A fitted model's guesses (not simulated directly).

formula; symmetry; system; functional; remark; result
ZrNb electrode on amorphous alumina, with 4.5 O/nm² at the interface; -; -; ML-r²SCAN; "a learned potential made the glass; this method failed a lab check"; WF_eff 3.73 eV
Ra3SrCr4S16; Imm2, orthorhombic; -; ML-r²SCANh; -; static εr 10.1
Fm-3m K2SnCl6(110) on P-3m1 CaCd2As2(10-11); -; -; ML-r²SCAN+rVV10 with HSE06 band edges; -; valence band lineup (K2SnCl6 measured from CaCd2As2) -3.64 eV
P-3m1 Ag2F(10-10) on P212121 KAs(001); -; -; ML-r²SCAN+rVV10; this method failed a lab check; interface separation energy 1.14 J/m²
Ba2Bi2O5; P2_1/c, monoclinic; Gd substitutional on Bi, in the growth that favours it most; ML-r²SCAN with HSE06 band edges; further charges may be stable; ΔHf (EF = E_VBM + Eg/2) 0.39 eV
non-crystalline Y24Se61S15; -; -; ML-r²SCAN with HSE06's shift; "a learned potential made the glass; this method failed a lab check"; estimated Tauc gap 1.92 eV
Ba0.5Sr0.5HfO3/Ba0.5Sr0.5ZrO3 on SrZr0.25Sn0.75O3(001); -; -; an ML model of a dielectric-dependent hybrid + SOC; this method failed a lab check; conduction band lineup (Ba0.5Sr0.5ZrO3 measured from Ba0.5Sr0.5HfO3) -0.46 eV
perovskite DyCrO3; -; -; ML-r²SCAN+U; -; electron band mass 1.37 mₑ